Surrogate-model predictions

Si-I, single O interstitial immediately neighbouring a single Pd atom replacing Si; ML-HSE06; binding energy (positive if they attract) (between neutral defects): 0.57 eV
hexagonal La2O3, Cu atom at an interstitial site beside Sr on the La site; ML-HSE06; binding energy of the 0 complex: 0.28 eV